Machine-learning estimates for real and hypothetical materials

Within an ML model of a dielectric-dependent hybrid+SOC, PbTiO3/Sr0.5Ca0.5Hf0.5Sn0.5O3 on YScO3(001) (remark: this method failed a lab check) is found to have a conduction band offset ΔEc (positive if lower in PbTiO3) of 2.75 eV. Ag2ZnIn (P4/mmm) was studied in ML-DFT (PBEsol), where its bulk elastic modulus equals 89 GPa.